Rough figures, taken from calculations and perturbed at random

compound  symmetry  case  method  result
4H-carborundum  P63mc  complex formed by a C vacancy and a vanadium-on-Si substitution  approximate hybrid DFT (HSE06)  trap level E_t − E_v (0/+) 1.41 eV
polar orthorhombic HfO2  -  H atom at an interstitial site beside a Ti atom occupying a Hf site  approximate HSE06  binding energy (positive if they attract) (Fermi level at mid-gap) -0.04 eV